Approximate values: calculated results with some random noise added.

Density functional theory with approximate DFT-HSE06 puts the transition level ε(+1/0) measured down from the CBM for the N-N pair (N_O–N_O) in sinoite (disilicon dinitride oxide) at about 4.89 eV.
Approximate DFT-HSE06 puts the E_bind (energy cost of separating the pair) for neutral defects for La on Sr's site next to Nb on Ti's site in tetragonal SrTiO3 (I4/mcm) (remark: sensitive to the host's soft mode; the perfect host can distort, which the reference lacks) at about -0.03 eV.
Question: For LaOCl/MoSi2N4 bilayer, what is the ΔEc (top layer relative to the bottom layer) in approximate r2SCAN+rVV10 with HSE06 band edges? Answer: about 1.25 eV.
As for O on As's site next to Si on Ga's site in zinc-blende GaAs (F-43m), the E_bind (energy cost of separating the pair) for neutral defects with approximate DFT-HSE06 comes out at about 1.24 eV.
The approximate DFT-r2SCAN number for the minimum computed energy of the pair at 3.15 Å relative to the pair at its shortest separation (total charge +1) of Si on C's site next to vanadium (V, which isn't a vacancy) on Si's site in 4H-SiC (P63mc) is 0.8 eV.
Going by approximate PBE0, the E_bind (energy cost of separating the pair) for O_N⁻¹ + P_Si⁻³ ⇌ (O_N-P_Si)⁻⁴ for the O-P pair (O_N–P_Si) in β-silicon nitride (remark: some electrons of O_N–P_Si(-4) may be the host's own; O_N–P_Si(-4) may not be converged; the host may rearrange around O_N(-1); some electrons of P_Si(-3) may be the host's own) should be 1.09 eV.
The approximate DFT-HSE06 number for the E_bind (energy cost of separating the pair) for neutral defects of a vacancy of N next to a vacancy of Si in beta-Si3N4 (P63/m) (remark: v_Si can rearrange into a lower defect) is 5.73 eV.
The work of adhesion W_adh for rigid separation that approximate r2SCAN+rVV10 assigns to monolayer PbI2 on Ti(11-20) (remark: the sheet didn't stay whole) is 2.83 J m⁻².
Property: ΦBn shift; system: B for Si in plane 2 (site 4, with 2 Hf and 4 Si as neighbours) at a contact of amorphous Hf0.50Si0.50 on Si, sample 3; approximate HSE06 + spin-orbit coupling value: 0.20 eV.
At the approximate r2SCAN+rVV10 level, the work of adhesion W_adh for rigid separation for monolayer GaSe on AuAl2(111) is 0.40 J m⁻².
The value we adopt for the approximate DFT-HSE06 bulk-to-interface segregation energy ΔE_seg (AlN bulk reference) of Se in place of N at the interface of AlN on GaN(0001) (2.85×10¹⁴ per cm²) is -0.8 eV.
In this work, the ΔEc (second layer relative to the first layer) for AlxGa1−xP (x = 0.0625)/AlAs1−xPx (x = 0.875) (substrate: AlAs0.125P0.875(001)) at the approximate HSE06 + spin-orbit coupling level is -0.56 eV.
Property: ΔEv (film relative to the substrate); system: tetragonal CuInS2(110)/tetragonal CdZnTe2(100) [zincblende (110)]; approximate r2SCAN+rVV10 with HSE06 band edges value: -0.15 eV.
If you need the ΦBn shift for Ga substituting for Si in atomic layer 2 of the interface between amorphous Ti0.50Si0.50 and Si (site 4, coordinated by 2 Ti and 4 Si, sample 9), approximate r2SCAN (VASP, relaxed, cutoff ev: 450, datasets: semicore) gives 0.1 eV.
In the approximate DFT-r2SCAN description of Sr on Hf's site next to W on Hf's site in HfZrO4 (Pc, an ordered alloy), the E_bind (energy cost of separating the pair) for Sr_Hf⁻² + W_Hf⁺² ⇌ (Sr_Hf-W_Hf)⁰ is about 1.33 eV.
